Estimates from a network trained on simulations for real and hypothetical materials (not first-principles results):

β-Al₀.₇₅In₀.₂₅GaO₃/β-Al₀.₇₅Ga₁.₂₅O₃ heterostructure, pseudomorphic on β-Al₀.₅In₀.₂₅Ga₁.₂₅O₃(010) by an ML model of a dielectric-dependent hybrid + SOC (remark: this method failed a lab check) -> hole barrier from the first layer into the second 0.0 eV